AlTi3N5 (#2), H_i defect | an ML model of the study of a defect (r2SCAN, against HSE06's band edges) (remark: further charges may be stable) | defect's formation energy in mid-gap, under the growth that favours it 0.2 eV
BaNa2SnSeS3 (P1), Sr on Ba's site, in the growth that favours it most | ML-r2SCAN+rVV10 with HSE06 band edges (remark: further charges may be stable) | formation energy with Fermi level in mid gap 0.1 eV
MgAs4 (P41212), O on As's site, in the growth that favours it most | ML-r2SCAN with HSE06 band edges (remark: further charges may be stable) | formation energy with Fermi level in mid gap 3.2 eV
CuAlAsO4 (#82), Al_Cu defect, growth conditions giving the lowest defect formation energy | ML-r2SCAN+rVV10 with HSE06 band edges (remark: further charges may be stable) | formation energy with Fermi level in mid gap 2.8 eV
SiSeS (#14), P_Si defect, growth conditions giving the lowest defect formation energy | ML-r2SCAN+rVV10 with HSE06 band edges (remark: further charges may be stable) | formation energy with Fermi level in mid gap 1.0 eV
Bi6MoO12 (R-3), interstitial Sn | an ML model of the study of a defect (r2SCAN, against HSE06's band edges, with one trapped carrier's self-interaction removed) (remark: further charges may be stable) | defect's formation energy in mid-gap, under the growth that favours it 0.8 eV
Sr2InTaO6 (#87), V_Sr defect, growth conditions giving the lowest defect formation energy | ML-r2SCAN with HSE06 band edges (remark: further charges may be stable) | formation energy with Fermi level in mid gap 0.0 eV
NaZn2ScO4 (R-3m), N on O's site, in the growth that favours it most | ML-r2SCAN with HSE06 band edges (remark: further charges may be stable) | formation energy with Fermi level in mid gap 2.4 eV
ordered Ba0.25Sr0.75TiO3 (#107), Cr_Ti defect | an ML model of the study of a defect (r2SCAN, against HSE06's band edges) (remark: further charges may be stable) | defect's formation energy in mid-gap, under the growth that favours it 0.0 eV
InAl3N4 (Cm), Mn on In's site | an ML model of the study of a defect (r2SCAN, against HSE06's band edges) (remark: further charges may be stable) | defect's formation energy in mid-gap, under the growth that favours it 0.1 eV
MnZnTe2 (P3m1), Zn on Mn's site, in the growth that favours it most | ML-r2SCAN+rVV10 with HSE06 band edges (remark: further charges may be stable) | formation energy with Fermi level in mid gap 0.0 eV
Y2SnS5 (#25), V_Sn defect, growth conditions giving the lowest defect formation energy | ML-r2SCAN+rVV10 with HSE06 band edges (remark: further charges may be stable) | formation energy with Fermi level in mid gap 2.2 eV